{"compound": "Y9Co2Si3NiS21", "space_group": "P2", "method": "ML-r2SCAN", "electron band mass [m₀]": 6}
{"compound": "TlGaZrCl6", "space_group": "P-31c", "method": "ML-r²SCAN+rVV10", "electron band mass [m₀]": 6}